Values estimated by a neural network for known or invented materials:

We ran ML-r²SCAN on Al3ScCa3 in Cmcm and found that its solar absorptance of an opaque sample is 41 %. When Mn3Os2Si in P63/mmc is calculated with ML-r²SCAN, the solar absorptance of an opaque sample is 41 %. When In8ZrY3 in R3m is calculated with ML-r²SCAN, the solar absorptance of an opaque sample is 40 %. When PtGe5 in P4/mmm is calculated with ML-r²SCAN, the solar absorptance of an opaque sample is 29 %.